Learned estimates of DFT results for materials that may not exist (not calculations)

We ran ML-r2SCAN+rVV10 with HSE06 band edges on MgWO4(010) with a Nb(110) overlayer and found that its electron barrier height is 0.5 eV.

When MgO(001) with a Pd(111) overlayer is calculated with ML-r2SCAN+rVV10 with HSE06 band edges, the electron barrier height is 4.1 eV.

When Co4NbTe4 (I4/m) is calculated with ML-optB86b-vdW, the heat of formation is -0.1 eV/atom.

We ran ML-r2SCAN+U on Cs2LiTiF6 (C2/m, No. 12) and found that its CBM effective mass is 34 m_e.

We ran ML-DFT-r2SCAN on the (11-2) surface of Ni6Si5 (P2_1/m, No. 11) and found that its work function Φ is 4.8 eV.

We ran ML-DFT-r2SCAN on TiIn7Fe6Ge4 (I-4m2, No. 119) and found that its modulus of elasticity in shear is 40 GPa.

We ran ML-r2SCAN on a learned potential's paths on Cr hopping between interstitial positions in V5Cr3W (I4/mmm, No. 139) (path: the easiest) and found that its migration energy is 0.4 eV.

When amorphous Zn0.6Ho0.4O1.2 on monolayer MoS2 is calculated with ML-r2SCAN with hybrid band edges (remark: a learned potential made the glass; this method failed a lab check; 4f levels left out), the electron barrier height is 1.7 eV.

We ran ML-DFT-r2SCAN on Al7LaN8 (Cm, No. 8) (at T = 300 K) and found that its lattice thermal conductivity without isotope scattering is 21 W/m-K.

When a neutral As vacancy in Zn2AsAt (I-42d) (As-rich) is calculated with ML-DFT-r2SCAN, the formation energy E_f is 3.0 eV.

When Ca4CoSn (C2/c, No. 15) is calculated with ML-DFT-r2SCAN, the heat of formation is -0.2 eV/atom.

We ran ML-DFT-r2SCAN on amorphous Ag96Si4 oxide (remark: a learned potential made the glass) and found that its total dielectric constant (electronic + ionic) is 18.

We ran ML-HSE06 with spin-orbit coupling where it matters, averaged at 300 K, over all directions on RaSrSe2 (R-3m) and found that its HSE06 mean hole effective mass mh* is 0.8 m_e.

When Ti4Ge(PO4)6 (R-3, No. 148) is calculated with ML-DFT-r2SCAN, the effective mass (holes) is 9 m_e.

When amorphous Ni0.57Ta0.32Si0.11 alloy is calculated with ML-DFT-r2SCAN (remark: a learned potential made the glass), the density is 12.1 g/cc.

We ran ML-r2SCAN with HSE06 band edges on Ni on Sc's site in Sc2Mo3O12 (Pbcn) (in the growth that favours it most) (remark: further charges may be stable) and found that its defect formation enthalpy with the Fermi energy at midgap is 0.9 eV.